A fitted model's guesses for real and hypothetical materials

ML-r2SCAN run on crystalline MoN on amorphous HfSiO4 with 4.5 O/nm² between them (remark: a learned potential made the glass) finished: unrelaxed interfacial separation energy per unit area = 2.18 J/m^2
ML-r2SCAN run on tetragonal La3CdAlS7 (space group I41cd) finished: conduction-band effective mass = 1.02 m_0
ML-r2SCAN+rVV10 with HSE06 band edges run on Au(111)/MgCO3(10−14) interface finished: Schottky barrier to the conduction band = 3.50 eV
ML-HSE06 run on rhombohedral CoLuO3 (space group R-3c), N atom occupying an O lattice site (remark: further charges may be stable) finished: (0/+1) donor level above the valence band = 1.16 eV
ML-r2SCAN run on orthorhombic Sc2CuSi (space group Amm2) finished: direction-averaged coefficient of linear thermal expansion (CLTE) at room temperature = 11.1 ×10⁻⁶ K⁻¹
ML-r2SCAN run on triclinic CaAlNpO6 (space group P-1) (remark: without LO-TO splitting) finished: highest optical phonon frequency at Γ = 818 cm^-1
ML-r2SCAN run on melt-quenched amorphous Si23.5Al15.7O41.4N19.5 (remark: a learned potential made the glass) finished: formation energy = -2.31 eV/atom
ML-r2SCAN run on tetragonal Ta4Ti3Pd (space group P4/mmm) finished: predicted energy gap = 0.00 eV
ML-r2SCAN run on melt-quenched amorphous Ba-Al-Zn-O (cation ratio Ba:Al:Zn = 55:38:7) (remark: a learned potential made the glass) finished: DC dielectric constant = 13.6
ML-r2SCAN run on tetragonal YTi4Ru5 (space group P4/mmm), (111) surface finished: surface energy γ = 2.48 J/m^2
ML-r2SCAN run on La3Ni2IrZn3 (space group P-62m) finished: bulk modulus K = 81 GPa
ML-HSE06 with spin–orbit coupling run on Ga0.6875In0.3125N/GaN heterojunction on a (0001) GaN substrate (remark: this method failed a lab check) finished: valence band discontinuity ΔEv (positive if higher in In0.3125Ga0.6875N) = 0.38 eV
ML-r2SCAN+rVV10 run on cubic AcMnO3 (space group Pm-3m), (210) surface finished: work function φ = 3.26 eV
ML-r2SCAN with HSE06 band edges run on orthorhombic zinc germanium dinitride (space group Pna21), N-site vacancy (remark: further charges may be stable) finished: (−1/0) acceptor level above the valence band = 3.04 eV
ML-r2SCAN+rVV10 and HSE06 run on hexagonal Cs6CaS4 (space group P63mc) finished: ε(0) = 7.6
ML-r2SCAN+rVV10 with HSE06 band edges run on Pd(111) on SnO2(100), fit 3 (remark: this method failed a lab check) finished: Schottky barrier to the conduction band = 0.17 eV
ML-r2SCAN run on orthorhombic LaCaPdGa (space group Amm2) finished: bulk modulus K = 50.6 GPa
ML-r2SCAN run on rhombohedral ScIr3Si7 (space group R-3c) (remark: without LO-TO splitting) finished: highest optical phonon frequency at Γ = 483 cm^-1
ML-r2SCAN+rVV10 run on monoclinic ordered Sn0.25Ge0.75Se (space group Pm) finished: conduction-band effective mass = 0.32 m_0
ML-r2SCAN+rVV10 run on Th(100)/AlAs(110) interface (remark: this method failed a lab check) finished: work of separation per unit area = 1.96 J/m^2
an ML model of a learned potential run on melt-quenched amorphous Ta14.9Si9.8Mg9.1La2.5O50.9N12.7 finished: mass per unit volume = 5.59 g/cm^3
ML-r2SCAN run on orthorhombic La3B4 (space group Immm), (105) surface finished: DFT-r2SCAN adsorption energy of atomic hydrogen = -0.95 eV
ML-r2SCAN+rVV10 run on NbN(100)/ML GeS contact finished: unrelaxed separation energy per unit area = 1.68 J/m^2
an ML model of a dielectric-dependent hybrid with spin–orbit coupling run on β-Ga1.75In0.25O3/β-Al0.25In0.25Ga1.5O3 heterojunction on a (001) β-Al0.5Ga1.5O3 substrate (remark: this method failed a lab check) finished: conduction band discontinuity ΔEc (positive if higher in β-Al0.25In0.25Ga1.5O3) = 0.18 eV